The room-temperature ML-estimated optical dielectric constant in ReF4 is 2.67.